# Neural-network predictions for materials that may not exist

CaGa3Zn (I4mm, #107) by ML-r2SCAN meta-GGA → mean atomic volume 19 Å³ per atom
Sr2Pd6GaAs (P21/m, #11) by ML-r2SCAN meta-GGA → mean atomic volume 20 Å³ per atom
SeMoO6 (P-1, #2) by ML-r²SCAN+U+rVV10 → mean atomic volume 12 Å³ per atom
Li2CaSm2Ta2SiO12 (I41/acd, #142) by ML-r2SCAN meta-GGA → mean atomic volume 12 Å³ per atom
CrMoO6 (P-1, #2) by ML-r²SCAN+U → mean atomic volume 13 Å³ per atom
CaSn2In3 (Immm, #71) by ML-r2SCAN meta-GGA → mean atomic volume 27 Å³ per atom
Rb3Ge4TeSe5 (P-1, #2) by ML-r²SCAN+rVV10 → mean atomic volume 32 Å³ per atom
Sr7Ca2La7As7Cl2O9 (P1, #1) by ML-r²SCAN+rVV10 → mean atomic volume 23 Å³ per atom
Ca3CdTe4 (P4/mmm, #123) by ML-HSE06 hybrid DFT → mean atomic volume 32 Å³ per atom
USn2Si2 (P4/nmm) by ML-r2SCAN meta-GGA → mean atomic volume 23 Å³ per atom
Sr5Ca5Ta4 (Cmmm) by ML-r2SCAN meta-GGA → mean atomic volume 40 Å³ per atom
Mg4NiGe5Pd (P2/m, #10) by ML-r2SCAN meta-GGA → mean atomic volume 18 Å³ per atom
Sn4W3Os9 (Pm-3m, #221) by ML-r2SCAN meta-GGA → mean atomic volume 16 Å³ per atom
ordered BeTe0.875S0.125 (F-43m, #216) by ML-r²SCAN+rVV10 → mean atomic volume 21 Å³ per atom
Ta5Cr4Rh (P4/mmm, #123) by ML-r2SCAN meta-GGA → mean atomic volume 15 Å³ per atom
Ti3N2O3 (Cmcm, #63) by ML-HSE06 hybrid DFT → mean atomic volume 11 Å³ per atom
La2Ga4In3 (Cmce, #64) by ML-r2SCAN meta-GGA → mean atomic volume 23 Å³ per atom
Th2InTe (Cmcm) by ML-r2SCAN meta-GGA → mean atomic volume 31 Å³ per atom
Ag4BiP10 (R3m, #160) by ML-r2SCAN meta-GGA → mean atomic volume 21 Å³ per atom
RbTl7Mo2O10 (Pm, #6) by ML-r2SCAN meta-GGA → mean atomic volume 21 Å³ per atom
Nb4NiC3 (P63/mmc, #194) by ML-r2SCAN meta-GGA → mean atomic volume 12 Å³ per atom
Rh6OsPd (P4/mmm, #123) by ML-r2SCAN meta-GGA → mean atomic volume 14 Å³ per atom
Li2BaGeTe4 (I-42m, #121) by ML-r2SCAN meta-GGA → mean atomic volume 32 Å³ per atom
CsSrMgBr5 (C2/c) by ML-r²SCAN+rVV10 → mean atomic volume 38 Å³ per atom
ZnHVO4 (Cm, #8) by ML-r²SCAN+U → mean atomic volume 11 Å³ per atom
CsCdIn2(PO4)3 (C2/c) by ML-r²SCAN+rVV10 → mean atomic volume 14 Å³ per atom
Mg3(BO3)2 (R-3c) by ML-r2SCAN meta-GGA → mean atomic volume 9.2 Å³ per atom
Nd4O5Se (P-3m1, #164) by ML-r2SCAN meta-GGA → mean atomic volume 18 Å³ per atom
Nd8Al7MoO24 (P-1, #2) by ML-r2SCAN meta-GGA → mean atomic volume 11 Å³ per atom
Er3Fe4Si7Hg6Au2 (P-62m, #189) by ML-r2SCAN meta-GGA → mean atomic volume 18 Å³ per atom
CrS5 (P2/m, #10) by ML-r²SCAN+D4 → mean atomic volume 20 Å³ per atom
AgHg2InTe4 (I-42m, #121) by ML-r²SCAN+rVV10 → mean atomic volume 34 Å³ per atom